Machine-learning estimates, not calculations

Cmcm ZrTe5(021) on P63/mmc Ta2AlC(0001) / ML-estimated r2SCAN+rVV10 / W<sub>sep</sub> 2.5 J/m2
tetragonal FePt(001)/defect chalcopyrite ZnAl<sub>2</sub>Se<sub>4</sub>(001) junction / ML-estimated r2SCAN+rVV10 (remark: this method failed a lab check: work of separation) / W<sub>sep</sub> 2.01 J/m2
body-centered cubic Mo(100)/orthorhombic BaPd(010) junction / ML-estimated r2SCAN+rVV10 / W<sub>sep</sub> 2.15 J/m2
Fddd TiSi2(001) on Fm-3m RbH(110) / ML-estimated r2SCAN+rVV10 (remark: this method failed a lab check: work of separation) / W<sub>sep</sub> 1.04 J/m2